Estimates from a network trained on simulations for real and hypothetical materials

| crystal | space group | system | functional | remark | result |
|---|---|---|---|---|---|
| MnAlTeS | I212121 | - | ML-HSE06+D3 | - | predicted energy gap 1.64 eV |
| ZnS(001)/LaH$_2$ interface | - | - | ML-DFT (r2SCAN) | - | interface energy per unit area -1.72 J/m² |
| Co(0001)/4H-structured SiC(10$\bar{1}$0) | - | - | ML-r²SCAN+rVV10 | this method failed a lab check | separation work 3.33 J/m² |
| Na$_2$HAs | Cmcm, orthorhombic | (1 1 0)-oriented surface, from the bulk band edges | ML-DFT (r2SCAN) | - | ionization potential (IP) 3.18 eV |